Properties predicted by machine learning for real and hypothetical materials (not simulated directly).

Q: What does ML-r²SCAN+rVV10 give for Os(0001) on MoSi2(001) (molybdenum disilicide structure) (remark: this method failed a lab check)?
A: The work of separation is 4.83 J/m².

Task: estimate the ML-r²SCAN+rVV10 result for Cr(110) on V-ended V2AlC(0001) (211 MAX structure) (remark: this method failed a lab check).
Answer: work of separation 4.92 J/m²